These calculated values have been blurred a little, so none is exact.

For the Ga–As complex (Ga_As–As_Ga) in zinc-blende GaAs (#216), the binding energy (positive if they attract) (Fermi level at the conduction band's bottom) expected from approximate HSE06 is 1.81 eV.
With exchange and correlation described by approximate r2SCAN, the metastable transition level above valence band (+1/0) for C on O's site next to Ca on Zr's site in monoclinic ZrO2 (P21/c) (remark: the host may rearrange around C_O–Ca_Zr(+1)) is 2.70 eV.
For migration of the N interstitial in rhombohedral YOF (#166, charge state -3) (remark: In r2SCAN a form with the displaced host atom further from the guest, or the host further rearranged, lies up to 0.5 eV below the lowest compact form; In r2SCAN the search met a form with two or more host atoms on other elements' sites, 1.3 eV under the path's top), the upper bound on the migration barrier (in all three dimensions) expected from approximate r2SCAN is 2.8 eV.
For the migration barrier (in all three dimensions) of migration of the F interstitial in bixbyite Y₂O₃ (#206, charge state -1), approximate HSE06 yields 1.72 eV.
